{"compound": "BPH4", "space_group": "Pmn21", "system": "at 300 K", "method": "ML-r2SCAN meta-GGA", "isotopically pure lattice thermal conductivity [W/(m·K)]": 4.9}
{"compound": "monoclinic ordered AgAlTe₀.₅Se₁.₅", "space_group": "C2, monoclinic", "method": "ML-r2SCAN meta-GGA", "average LTC at 300 K excluding isotope scattering, from r2SCAN Boltzmann transport calculations [W/(m·K)]": 0.74}
{"compound": "rhombohedral Ga1 O3 Sc1", "space_group": "R3̄c, rhombohedral", "system": "at 300 K", "method": "ML-r2SCAN meta-GGA", "isotopically pure lattice thermal conductivity [W/(m·K)]": 9.1}
{"compound": "orthorhombic Ca1 O6 Pb1 Zr2", "space_group": "Pmc2₁, orthorhombic", "method": "ML-r2SCAN meta-GGA", "average LTC at 300 K excluding isotope scattering, from r2SCAN Boltzmann transport calculations [W/(m·K)]": 1.60}
{"compound": "trigonal Cu1 Nd1 O6 Te1", "space_group": "P3̄1c, trigonal", "system": "at 300 K", "method": "ML-r2SCAN meta-GGA", "isotopically pure lattice thermal conductivity [W/(m·K)]": 8.2}
{"compound": "ZrBePbSe2O9", "space_group": "P-1", "system": "at 300 K", "method": "ML-r2SCAN meta-GGA", "isotopically pure lattice thermal conductivity [W/(m·K)]": 1.14}
{"compound": "Sr3TiNbCoO9", "space_group": "P1", "system": "at 300 K", "method": "ML-r2SCAN+U", "isotopically pure lattice thermal conductivity [W/(m·K)]": 3.7}
{"compound": "Cs3PWS7", "space_group": "P213", "system": "at 300 K", "method": "ML-r2SCAN+rVV10", "isotopically pure lattice thermal conductivity [W/(m·K)]": 0.35}
{"compound": "In5Sb3S3", "space_group": "Cm", "system": "temperature: 300", "method": "ML-r2SCAN meta-GGA", "average LTC at 300 K excluding isotope scattering, from r2SCAN Boltzmann transport calculations [W/(m·K)]": 3.23}
{"compound": "monoclinic Ag2 Ba1 Si1 Te4", "space_group": "P2₁/c, monoclinic", "system": "temperature: 300", "method": "ML-r2SCAN meta-GGA", "average LTC at 300 K excluding isotope scattering, from r2SCAN Boltzmann transport calculations [W/(m·K)]": 0.314}
{"compound": "orthorhombic Ag3 Ho2 Rb1 Te5", "space_group": "Cmcm, orthorhombic", "system": "at 300 K", "method": "ML-r2SCAN+rVV10", "isotopically pure lattice thermal conductivity [W/(m·K)]": 0.65}
{"compound": "tetragonal ordered Cd₀.₈Zn₀.₂Te", "space_group": "I4̄, tetragonal", "system": "temperature: 300", "method": "ML-r2SCAN meta-GGA", "average LTC at 300 K excluding isotope scattering, from r2SCAN Boltzmann transport calculations [W/(m·K)]": 4.6}
{"compound": "Cd4ZnSe5", "space_group": "I-4m2", "system": "temperature: 300", "method": "ML-r2SCAN+D4", "average LTC at 300 K excluding isotope scattering, from r2SCAN Boltzmann transport calculations [W/(m·K)]": 4.7}
{"compound": "tetragonal Bi1 S1 Te1", "space_group": "P4̄, tetragonal", "system": "at 300 K", "method": "ML-r2SCAN+rVV10", "isotopically pure lattice thermal conductivity [W/(m·K)]": 0.90}
{"compound": "FeGa2MoO6", "space_group": "C2/c", "system": "at 300 K", "method": "ML-r2SCAN+U", "isotopically pure lattice thermal conductivity [W/(m·K)]": 15.4}
{"compound": "tetragonal GaSbO₄ (gallium antimonate)", "space_group": "I4₁md, tetragonal", "method": "ML-r2SCAN meta-GGA", "average LTC at 300 K excluding isotope scattering, from r2SCAN Boltzmann transport calculations [W/(m·K)]": 24.5}
{"compound": "Gd2SnSb2PbO12", "space_group": "P-1", "system": "at 300 K", "method": "ML-r2SCAN meta-GGA", "isotopically pure lattice thermal conductivity [W/(m·K)]": 4.4}
{"compound": "monoclinic Al₂Te₃ (aluminum telluride)", "space_group": "Cc, monoclinic", "method": "ML-r2SCAN+rVV10", "average LTC at 300 K excluding isotope scattering, from r2SCAN Boltzmann transport calculations [W/(m·K)]": 3.9}
{"compound": "orthorhombic S1 Se2 Sn3", "space_group": "Pnma, orthorhombic", "system": "at 300 K", "method": "ML-r2SCAN+rVV10", "isotopically pure lattice thermal conductivity [W/(m·K)]": 1.54}
{"compound": "orthorhombic B1 Ba1 O4 Sc1", "space_group": "Pnma, orthorhombic", "system": "at 300 K", "method": "ML-r2SCAN meta-GGA", "isotopically pure lattice thermal conductivity [W/(m·K)]": 2.45}
{"compound": "tetragonal HfO(NO₃)₂ (hafnyl nitrate)", "space_group": "I4̄, tetragonal", "method": "ML-r2SCAN meta-GGA", "average LTC at 300 K excluding isotope scattering, from r2SCAN Boltzmann transport calculations [W/(m·K)]": 1.07}
{"compound": "In2AlN3", "space_group": "Aea2", "system": "at 300 K", "method": "ML-r2SCAN meta-GGA", "isotopically pure lattice thermal conductivity [W/(m·K)]": 54}
{"compound": "monoclinic Ca2 O3 Se6 Sn2 Zr1", "space_group": "P2₁/c, monoclinic", "method": "ML-r2SCAN meta-GGA", "average LTC at 300 K excluding isotope scattering, from r2SCAN Boltzmann transport calculations [W/(m·K)]": 1.15}
{"compound": "cubic Al4 Fe1 O8 Zn1", "space_group": "F4̄3m, cubic", "system": "at 300 K", "method": "ML-r2SCAN+U", "isotopically pure lattice thermal conductivity [W/(m·K)]": 20.8}
{"compound": "monoclinic Na3 O8 Ru1 Tc2", "space_group": "C2, monoclinic", "system": "at 300 K", "method": "ML-r2SCAN meta-GGA", "isotopically pure lattice thermal conductivity [W/(m·K)]": 5.5}
{"compound": "monoclinic Mg2 O3 Sr1", "space_group": "P2₁/m, monoclinic", "system": "temperature: 300", "method": "ML-r2SCAN meta-GGA", "average LTC at 300 K excluding isotope scattering, from r2SCAN Boltzmann transport calculations [W/(m·K)]": 6.7}
{"compound": "In4SbTe12As3", "space_group": "P-1", "method": "ML-r2SCAN+rVV10", "average LTC at 300 K excluding isotope scattering, from r2SCAN Boltzmann transport calculations [W/(m·K)]": 0.77}
{"compound": "triclinic C₂₀H₆F₁₀N₂", "space_group": "P1̄, triclinic", "system": "at 300 K", "method": "ML-r2SCAN+rVV10", "isotopically pure lattice thermal conductivity [W/(m·K)]": 2.08}
{"compound": "orthorhombic Ca₃(BO₃)₂ (calcium orthoborate)", "space_group": "Pnnm, orthorhombic", "system": "at 300 K", "method": "ML-r2SCAN meta-GGA", "isotopically pure lattice thermal conductivity [W/(m·K)]": 5.6}
{"compound": "monoclinic Er₂Ti₂O₇ (erbium titanate)", "space_group": "P2₁, monoclinic", "system": "at 300 K", "method": "ML-r2SCAN meta-GGA", "isotopically pure lattice thermal conductivity [W/(m·K)]": 3.08}
{"compound": "BaSr2Hf3N6", "space_group": "Cm", "method": "ML-r2SCAN meta-GGA", "average LTC at 300 K excluding isotope scattering, from r2SCAN Boltzmann transport calculations [W/(m·K)]": 4.1}
{"compound": "tetragonal ordered Mg₀.₅Zn₀.₅Te", "space_group": "I4̄2d, tetragonal", "system": "at 300 K", "method": "ML-r2SCAN+rVV10", "isotopically pure lattice thermal conductivity [W/(m·K)]": 11.7}